Within ML-r2SCAN+rVV10, an Ag (001) coating on PtSi (111) (MnP type) (remark: this method failed a lab check) is found to have a work of separation of 2.14 J/m2.